ML-r²SCAN+rVV10 predicts that bilayer Ga2Nb5 (remark: this method failed a lab check) has a work of separation of 0.421 J/m².

ML-r²SCAN+rVV10 predicts that bilayer HfSiTe (remark: this method failed a lab check) has a work of separation of 0.442 J/m².

ML-r²SCAN+rVV10 gives 2L-CuC2S2O6F6 (remark: this method failed a lab check) a work of separation of 0.162 J/m².

ML-r²SCAN+rVV10 gives 2L-Ta2S6I (remark: this method failed a lab check) a work of separation of 0.280 J/m².

ML-r²SCAN+rVV10 predicts that 2L-SbCl(OH)2 (remark: this method failed a lab check) has a work of separation of 0.518 J/m².

ML-r²SCAN+rVV10 predicts that double-layer black Te (remark: this method failed a lab check) has a work of separation of 0.352 J/m².

ML-r²SCAN+rVV10 predicts that 2L-VO(OH)2 (remark: this method failed a lab check) has a work of separation of 0.933 J/m².

ML-r²SCAN+rVV10 gives 2L-FeI2 (remark: this method failed a lab check) a work of separation of 0.216 J/m².

ML-r²SCAN+rVV10 gives 3R-stacked bilayer HfS2 (remark: this method failed a lab check) a work of separation of 0.273 J/m².

ML-r²SCAN+rVV10 predicts that 2L-CuC3NH4I (remark: this method failed a lab check) has a work of separation of 0.224 J/m².

ML-r²SCAN+rVV10 predicts that 2L-AlTeBr (remark: this method failed a lab check) has a work of separation of 0.187 J/m².

ML-r²SCAN+rVV10 gives bilayer SnTe2 (remark: this method failed a lab check) a work of separation of 0.323 J/m².

ML-r²SCAN+rVV10 gives bilayer CuI2 (remark: this method failed a lab check) a work of separation of 0.241 J/m².

ML-r²SCAN+rVV10 gives bilayer CoSb2O3Br2 (remark: this method failed a lab check) a work of separation of 0.251 J/m².

ML-r²SCAN+rVV10 gives bilayer FeI3 (remark: this method failed a lab check) a work of separation of 0.215 J/m².

ML-r²SCAN+rVV10 predicts that bilayer CoTe2 (remark: this method failed a lab check) has a work of separation of 0.786 J/m².